Estimates from a network trained on simulations for known or invented materials (not simulated directly).

Ce2Si2S7 [P-1] by ML-r²SCAN and r²SCAN+rVV10 => static dielectric constant κ 12.9
ZnAg2SiS4 [I-4] by ML-DFT (r2SCAN) => static dielectric constant κ 8.5
PdZr4K2OF18 [R-3m] by ML-DFT (r2SCAN) => static dielectric constant κ 9.7
Cs2TeBr6 [I4/m] by ML-r²SCAN and r²SCAN+rVV10 => static dielectric constant κ 7.5
CHKN4O [P2_1/c] by ML-DFT (r2SCAN) => static dielectric constant κ 4.91
HfYSbO6 [P312] by ML-DFT (r2SCAN) => static dielectric constant κ 14.9
Ca3CuFe2C6S18 [P-1] by ML-r²SCAN+U and HSE06 => static dielectric constant κ 10.1
SnNaClF2 [P2_1/m] by ML-DFT (r2SCAN) => static dielectric constant κ 12.4
Bi4CdCa4Ba [P2_1/c] by ML-r²SCAN and r²SCAN+rVV10 => static dielectric constant κ 18.9
RbTaB2O6 [Pmn21] by ML-DFT (r2SCAN) => static dielectric constant κ 12.7
LaF3 [Fd-3m] by ML-r²SCAN+U and HSE06 => static dielectric constant κ 11.6
Hf2RuN2F6 [P4_2/mcm] by ML-r²SCANh => static dielectric constant κ 14.0
SrCdO2 [Pna2_1] by ML-DFT (r2SCAN) => static dielectric constant κ 8.9
ZnSr2As2 [Ibam] by ML-r²SCAN and r²SCAN+rVV10 => static dielectric constant κ 17.5
Rb2NiSe3 [Pnma] by ML-r²SCAN and r²SCAN+rVV10 => static dielectric constant κ 9.6
Al4Tb2Ba6O15 [P2/c] by ML-DFT (r2SCAN) => static dielectric constant κ 18.8
SrPt2GeS4 [P3121] by ML-DFT (r2SCAN) => static dielectric constant κ 17.3
Cd2SiO5 [Imm2] by ML-hybrid DFT (HSE06) => static dielectric constant κ 7.3
RaAg2GeSe4 [I222] by ML-r²SCAN and r²SCAN+rVV10 => static dielectric constant κ 11.7
Rb3NbSe4 [Pnma] by ML-r²SCAN and r²SCAN+rVV10 => static dielectric constant κ 7.3
TiCdTeO6 [P-31c] by ML-DFT (r2SCAN) => static dielectric constant κ 15.8
Ba2Sm2Si4O13 [C2/c] by ML-r²SCAN and HSE06 => static dielectric constant κ 10.1
AlGeF6 [P-1] by ML-r²SCAN+U and HSE06 => static dielectric constant κ 6.7
CaGe5P6Se18 [P1] by ML-r²SCAN and r²SCAN+rVV10 => static dielectric constant κ 16.7